Machine-learning estimates, not calculations

* ZrSiO4 (space group I41/amd), Mg on Si's site next to a vacancy of Si: estimated hybrid DFT (HSE06) (remark: shallow levels aren't counted) (2−/3−) defect level below the bottom of the conduction band 3.46 eV
* h-BN, defect pair of carbon substituting for boron and iron substituting for boron (C_B–Fe_B): surrogate hybrid DFT (HSE06) (remark: shallow levels aren't counted) (0/−) defect level below the bottom of the conduction band 0.82 eV
* InGaZnO4 (space group P2/m), B on Zn's site next to Zn on Ga's site, an ordered alloy: surrogate hybrid DFT (HSE06) (remark: shallow levels aren't counted) (+/0) defect level below the bottom of the conduction band 2.56 eV
* MgO (space group Fm-3m), Al on Mg's site next to C on O's site: ML-predicted hybrid DFT (HSE06) (remark: shallow levels aren't counted) (5+/3+) defect level below the bottom of the conduction band 5.26 eV